# ML estimates for materials that may not exist (not first-principles results)

- interface between WB2 and InP(001): ML-r²SCAN with HSE06 band edges (remark: this method failed a lab check) Schottky barrier height for electrons 0.27 eV
- Hf3Ge2 on GaAs(001): ML-r²SCAN with HSE06 band edges (remark: this method failed a lab check) Schottky barrier height for electrons 0.62 eV
- interface between CuAl2 and Ge(111): ML-r²SCAN with HSE06 band edges (remark: this method failed a lab check) Schottky barrier height for electrons 0.63 eV
- RhGa on Si(001), with segregated W: ML-r²SCAN with HSE06 band edges (remark: this method failed a lab check) Schottky barrier height for electrons 0.63 eV
- interface between LaCu2 and c-BN(001): ML-r²SCAN with HSE06 band edges (remark: this method failed a lab check) Schottky barrier height for electrons 3.59 eV
- interface between Fe3Si and BAs(110): ML-r²SCAN with HSE06 band edges (remark: this method failed a lab check) Schottky barrier height for electrons 1.34 eV
- interface between Cr3Ge and c-BN(110): ML-r²SCAN with HSE06 band edges (remark: this method failed a lab check) Schottky barrier height for electrons 3.08 eV
- interface between TaPt2 and β-Ga2O3(100): ML-r²SCAN with HSE06 band edges (remark: this method failed a lab check) Schottky barrier height for electrons 0.56 eV
- NbB2 on GaN(10-10): ML-r²SCAN with HSE06 band edges (remark: this method failed a lab check) Schottky barrier height for electrons 0.75 eV
- interface between Hf3Rh5 and 6H-SiC(0001): ML-r²SCAN with HSE06 band edges (remark: this method failed a lab check) Schottky barrier height for electrons 1.18 eV
- interface between Ca2N and 3C-SiC(001): ML-r²SCAN with HSE06 band edges (remark: this method failed a lab check) Schottky barrier height for electrons 0.56 eV
- interface between LaIr2 and AlSb(001): ML-r²SCAN with HSE06 band edges (remark: this method failed a lab check) Schottky barrier height for electrons 0.78 eV
- TaMoN on BeTe(001): ML-r²SCAN with HSE06 band edges (remark: this method failed a lab check) Schottky barrier height for electrons 2.02 eV
- interface between PdSn3 and AlGaAs2(110): ML-r²SCAN with HSE06 band edges (remark: this method failed a lab check) Schottky barrier height for electrons 1.04 eV
- interface between YSi and AlGaN2(0001): ML-r²SCAN with HSE06 band edges (remark: this method failed a lab check) Schottky barrier height for electrons 0.84 eV
- interface between Pd3B and BP(001): ML-r²SCAN with HSE06 band edges (remark: this method failed a lab check) Schottky barrier height for electrons 1.32 eV